These calculated values have been blurred a little, so none is exact.

Based on approximate r²SCAN+rVV10, the unrelaxed work of separation for 1L-GaTe on a Pd(111) electrode is estimated at 1.21 J/m².
Turning to diffusion of the Zr_Au-V_Au complex in fcc gold, the approximate r2SCAN migration barrier (in all three dimensions) amounts to 0.99 eV.
For a system consisting of interstitial bromine at the interface of Si₀.₅Ge₀.₅ grown on (001)-oriented germanium (0.78×10¹⁴ per cm²) (remark: the alloy is an ordered stand-in), the approximate r2SCAN segregation energy (from the interior of Ge) is -0.22 eV.
We report the approximate r²SCAN+rVV10 with HSE06 band edges electron barrier from the lower sheet into the upper for the SnS/GeS vdW heterojunction as about -0.26 eV.
As for the HgI₂/GaS vdW heterojunction, the electron barrier from the lower sheet into the upper with approximate r²SCAN+rVV10 with HSE06 band edges comes out at about -0.82 eV.
In this work, the transition level above valence band (+3/+2) for a C_O-Ga_Zr pair in monoclinic zirconia at the approximate r2SCAN level is about 2.3 eV.
